Throughout this document, values are a machine-learned model's estimates of what the named functional would produce, not calculations or measurements. Some random noise has been added.

With the ML-predicted HSE06 functional, the pair binding strength (energy by which the neutral pair lies below its separate neutral constituents) for the Hf_i defect and substitutional vanadium in adjacent positions in the germanium lattice works out to 2.07 eV.
ML-predicted HSE06 | the nearest-neighbour configuration of Hf on the Si sublattice and the Re-on-Si substitution in SiGe, ordered as zinc blende (the real alloy is random) | binding energy (energy released when two neutral defects form a neutral pair) | 0.9 eV
Applied to the Cu_Ge substitutional defect next to the V_Ge defect in SiGe, ordered as zinc blende (the real alloy is random), ML-predicted HSE06 gives the neutral complex binding energy as 1.2 eV.
In the ML-predicted HSE06 description of the first-neighbour pair formed by La on the Si sublattice and interstitial Nb in silicon, the pair dissociation energy (energy needed to split the neutral pair into isolated neutral defects) is 2.6 eV.
The neutral binding energy (referenced to the two isolated neutral defects, positive if pairing is favoured) for a single Au atom replacing Ge directly beside Cr substituting for Ge in SiGe, ordered as zinc blende (the real alloy is random), according to ML-predicted HSE06, is 0.6 eV.
For reference, the ML-predicted HSE06 incremental binding energy (separate cluster and interstitial minus the combined complex, all neutral) for interstitial Au added to a vacancy with three Be on neighbouring lattice sites in Si is 4.5 eV.
For a single Al interstitial held at the vacancy-centred B4V cluster in Si, the ML-predicted HSE06 attachment energy (one extra neutral interstitial joining a neutral cluster, positive if bound) is 4.6 eV.
The ML-predicted HSE06 neutral-interstitial binding energy for the complex formed when interstitial Ru joins the vacancy-dopant cluster As3V in germanium is 2.8 eV.
The ML-predicted HSE06 functional places the neutral-state binding energy for Al on the Si sublattice immediately neighbouring Ba on the Si sublattice in SiGe, ordered as zinc blende (the real alloy is random) at 0.6 eV.
Our ML-predicted HSE06 estimate of the defect-defect binding energy for the first-neighbour pair formed by interstitial Li and Co occupying one Ge site in SiGe (F-43m) (remark: all defects neutral) is 1.6 eV.
For a dopant-vacancy complex of composition Sn2ZnV in silicon, the ML-predicted HSE06 overall cluster binding energy (all species neutral, positive when more stable than the fully separated parts) is 3.67 eV.
The ML-predicted HSE06 data give the neutral complex binding energy for a pair of adjacent defects in silicon comprising a single F interstitial and the Au interstitial as 1.21 eV.
System: the complex formed when the Pd_i defect joins the Ga4V complex in germanium; functional: ML-predicted HSE06; sequential binding energy (energy with which the preformed neutral cluster holds one further neutral interstitial): 3.3 eV.
The table lists the ML-predicted HSE06 binding energy (drop in energy from two distant neutral defects to one neutral pair) for Y on the Si sublattice and H at a site normally held by Si side by side in SiGe, ordered as zinc blende (the real alloy is random) as 2.2 eV.
For C substituting for Ge and Pt on the Si sublattice side by side in SiGe, ordered as zinc blende (the real alloy is random), the ML-predicted HSE06 neutral complex binding energy is 0.56 eV.
Result for the first-neighbour pair formed by Co at a site normally held by Si and Sr substituting for Ge in SiGe, ordered as zinc blende (the real alloy is random), ML-predicted HSE06 level, binding energy (drop in energy from two distant neutral defects to one neutral pair): 2.11 eV.
For a system consisting of the complex formed when an interstitial Pd atom joins a single N4V defect in Ge (Fd-3m) (remark: all defects neutral), the ML-predicted HSE06 stepwise interstitial binding energy is 1.1 eV.
Using ML-predicted HSE06, we find that the pair binding energy (neutral charge states, negative if unbound) for the nearest-neighbour pair of the Zr interstitial and substitutional Se in Si is 0.77 eV.
